Estimates, from a fitted model

ML-estimated band gap [eV]:
Ag0.65Bi0.45I1.6Br0.4 is 1.69
CrBiAu₃I₆Br₉ is 1.24
CuVS3 is 0.65
Hg₄.₉Mg₀.₁Fe₂Se₈ is 0.94
Cu₂CdGeS₀.₈₁Se₃.₁₉ is 1.47
GaVSe2O8 (Aem2) is 2.75
Ir₆Ga₃₂Te₂₁ (P31m) is 0.95
AgAl₀.₉Ga₀.₁S₂ (P3m1) is 2.99